Estimates for ideal, clean interfaces

formula & functional & remark & ideal work of separation [J m⁻²] \\
\hline
cubic TbHg(100)/hexagonal Ta$_5$N$_6$(0001) stack & surrogate r2SCAN+rVV10 & - & 3.3 \\
L12 Ni$_3$Si(110)/trigonal SrMg$_2$Sb$_2$(10$\bar{1}$1) stack & surrogate r2SCAN+rVV10 & this method failed a lab check: work of separation & 2.1 \\
hexagonal Ti$_3$Se$_4$(10$\bar{1}$0)/orthorhombic PtO$_2$(010) stack & surrogate r2SCAN+rVV10 & this method failed a lab check: work of separation & 2.6 \\
P4/mmm CoPt(001) on Pn-3m Cu2O(110) & surrogate r2SCAN+rVV10 & this method failed a lab check: work of separation & 2.4 \\
Pm-3m TmTl(110) on Pm-3m CsPbBr3(110) & surrogate r2SCAN+rVV10 & this method failed a lab check: work of separation & 1 \\
H-phase Ti$_2$AlN(0001)/C49 ZrSi$_2$(001) stack & surrogate r2SCAN+rVV10 & - & 3.8 \\
tetragonal CuAu(110)/rhombohedral CaCN$_2$(01$\bar{1}$2) stack & surrogate r2SCAN+rVV10 & this method failed a lab check: work of separation & 0.8 \\
Tl(0001) on a BaWO$_4$(101) substrate & surrogate r2SCAN+rVV10 & this method failed a lab check: a work of adhesion's change between two substrates & 0.4 \\
bcc Cs(100)/trigonal SrMg$_2$As$_2$(10$\bar{1}$1) stack & surrogate r2SCAN+rVV10 & this method failed a lab check: work of separation & 0.3 \\
hexagonal Mg(0001)/cubic CuI(111)B stack & surrogate r2SCAN+rVV10 & this method failed a lab check: work of separation & 0.4 \\
chalcopyrite MgGeP$_2$(101)/tetragonal AgGaSe$_2$(101) stack & surrogate r2SCAN+rVV10 & - & 1.1 \\
face-centered cubic Au(100)/cubic Ni$_3$Ge(110) stack & surrogate r2SCAN+rVV10 & - & 3.3 \\
hexagonal Ti(10$\bar{1}$0)/orthorhombic Cu$_3$Sn(001) stack & surrogate r2SCAN+rVV10 & - & 3.2 \\
tetragonal Hf$_3$Si$_2$(100)/trigonal La$_2$O$_2$Se(01$\bar{1}$1) stack & surrogate r2SCAN+rVV10 & this method failed a lab check: work of separation & 1.5 \\
cubic PdCu$_3$(110)/hexagonal Pm(0001) stack & surrogate r2SCAN+rVV10 & - & 3.4 \\
I41/amd Mo2N(001) on F-43m ZrCoBi(100) & surrogate r2SCAN+rVV10 & this method failed a lab check: work of separation & 3.1 \\
rutile-type RuO$_2$(101)/cubic TiW(100) [bcc (100)] stack & surrogate r2SCAN+rVV10 & - & 5.2 \\
cubic ZrN(100)/cubic ScAl$_3$(100) stack & surrogate r2SCAN+rVV10 & - & 1.8 \\
Pnma YScO3(110) on R-3m AgScO2(0001) & surrogate r2SCAN+rVV10 & - & 1.6 \\
Cmcm AgCuS(110) on Fd-3m Co3O4(100) & surrogate r2SCAN+rVV10 & - & 1.7 \\
face-centered cubic Pt(110)/orthorhombic CrB(010) stack & surrogate r2SCAN+rVV10 & - & 5 \\
Fm-3m Al(100) on Pnnm PtGe2(110) & surrogate r2SCAN+rVV10 & - & 1.6 \\
Fm-3m Ni(111) on R-3m KErTe2(10-11) & surrogate r2SCAN+rVV10 & this method failed a lab check: work of separation & 1.1 \\
hexagonal Be(0001)/cubic Pd$_{13}$Te$_3$(111) stack & surrogate r2SCAN+rVV10 & - & 3.5 \\
P4/mmm MnPd(110) on Pnma Ca3AsN(100) & surrogate r2SCAN+rVV10 & this method failed a lab check: work of separation & 1.3 \\
cubic PbS(111)/tetragonal SrHBr(001) stack & surrogate r2SCAN+rVV10 & - & 0.2 \\
hexagonal SrPd$_5$(10$\bar{1}$0)/rhombohedral Pt$_2$Te$_3$(0001) stack & surrogate r2SCAN+rVV10 & - & 1.8 \\
cubic AcH$_2$(111)/Fe2P-type Pd$_2$Si(10$\bar{1}$0) stack & surrogate r2SCAN+rVV10 & - & 2.5 \\
I4/mmm NbPd3(112) on P21/c Bi2O3(010) & surrogate r2SCAN+rVV10 & this method failed a lab check: work of separation & 1.5 \\
body-centered cubic Nb(110)/ε-Cu$_{15}$Si$_4$(110) stack & surrogate r2SCAN+rVV10 & - & 3.9 \\
P63/mmc Ti2InN(0001) on Cmcm BaPd(010) & surrogate r2SCAN+rVV10 & - & 1.5 \\
tetragonal ZrS(001)/monoclinic As$_2$Te$_3$(001) stack & surrogate r2SCAN+rVV10 & this method failed a lab check: work of separation & 0.6 \\